{"formula": "orthorhombic GeIMg₄Sb", "sg": "F222, #22", "case": "(0 1 1) facet", "xc": "ML-r2SCAN", "E_vac − E_VBM [eV]": 4.27}
{"formula": "monoclinic OsSSbSeTeY", "sg": "P2₁, #4", "case": "(0 0 1) facet", "xc": "ML-r2SCAN+rVV10", "E_vac − E_VBM [eV]": 5.00}
{"formula": "tetragonal AgAl₂SbTe₂", "sg": "I4̄m2, #119", "case": "(0 0 1) facet", "xc": "ML-r2SCAN+rVV10", "E_vac − E_VBM [eV]": 4.96}
{"formula": "Co3(AsO4)2", "sg": "P21/c", "case": "(010) surface", "xc": "ML-r2SCAN+U", "E_vac − E_VBM [eV]": 6.79}
{"formula": "orthorhombic BaF₆GaNO", "sg": "Pnma, #62", "case": "(1 0 1) facet", "xc": "ML-r2SCAN+rVV10", "E_vac − E_VBM [eV]": 7.27}
{"formula": "Ag2CaGeS4", "sg": "I-42m", "case": "(001) surface", "xc": "ML-r2SCAN", "E_vac − E_VBM [eV]": 5.56}
{"formula": "orthorhombic GeHgITl", "sg": "Pmma, #51", "case": "(1 1 0) facet", "xc": "ML-r2SCAN+rVV10", "E_vac − E_VBM [eV]": 4.74}
{"formula": "triclinic Na₃Se₄Si", "sg": "P1̄, #2", "case": "(1 1̄ 0) facet", "xc": "ML-r2SCAN+rVV10", "E_vac − E_VBM [eV]": 4.62}
{"formula": "Ba4Al2Te2S5", "sg": "P4/mbm", "case": "(100) surface", "xc": "ML-r2SCAN+rVV10", "E_vac − E_VBM [eV]": 4.89}
{"formula": "monoclinic Ca₃In₂Sb₄", "sg": "C2/c, #15", "case": "(1 0 1) facet", "xc": "ML-r2SCAN+rVV10", "E_vac − E_VBM [eV]": 4.13}
{"formula": "rhombohedral KLuO₂", "sg": "R3̄m, #166", "case": "(011̄5) facet", "xc": "ML-r2SCAN", "E_vac − E_VBM [eV]": 3.64}
{"formula": "Be2AlPN4", "sg": "I-4", "case": "(130) surface", "xc": "ML-r2SCAN", "E_vac − E_VBM [eV]": 5.46}
{"formula": "CaSr(SiO3)2", "sg": "R-3", "case": "(10-14) surface", "xc": "ML-r2SCAN+rVV10", "E_vac − E_VBM [eV]": 6.18}
{"formula": "orthorhombic F₄FeK", "sg": "Pnma, #62", "case": "(0 0 1) facet", "xc": "ML-r2SCAN", "E_vac − E_VBM [eV]": 7.22}
{"formula": "Zr2Be10Sn5N16", "sg": "P-1", "case": "(011) surface", "xc": "ML-r2SCAN", "E_vac − E_VBM [eV]": 5.18}
{"formula": "BaCu2Te2", "sg": "I41/amd", "case": "(110) surface", "xc": "ML-r2SCAN", "E_vac − E_VBM [eV]": 4.58}